Estimated by a model fitted to DFT

compound & method & remark & work of interfacial separation [J/m^2] \\
\hline
P6$_{3}$/mmc Cr$_{2}$AlC(0001)/Fm$\bar{3}$m CaO(100) & surrogate r2SCAN+rVV10 & this method failed a lab check: work of separation & 1.06 \\
P21/m Ta2Se3(10-1) on C2/m NbAs2(20-1) & surrogate r2SCAN+rVV10 & - & 0.64 \\
P$\bar{6}$2m TaN(10$\bar{1}$0)/R$\bar{3}$m Sr$_{3}$P$_{2}$O$_{8}$(01$\bar{1}$5) & surrogate r2SCAN+rVV10 & this method failed a lab check: work of separation & 1.59 \\
I41/amd MoB(001) on R-3m Ca2AsI(10-14) & surrogate r2SCAN+rVV10 & this method failed a lab check: work of separation & 1.19 \\
Pm$\bar{3}$m TbHg(100)/P$\bar{3}$m1 SiTe$_{2}$(01$\bar{1}$1) & surrogate r2SCAN+rVV10 & - & 2.54 \\
I4/mcm W5Si3(100) on I4/m Ta4N5(001) & surrogate r2SCAN+rVV10 & - & 2.39 \\
F$\bar{4}$3m ZnTe(110)/P$\bar{4}$m2 AlInAs$_{2}$(100) [zincblende (110)] & surrogate r2SCAN+rVV10 & - & 1.37 \\
P$\bar{4}$m2 HgCdTe$_{2}$(100) [zincblende (110)]/Pm$\bar{3}$m RbGeI$_{3}$(110) & surrogate r2SCAN+rVV10 & - & 0.25 \\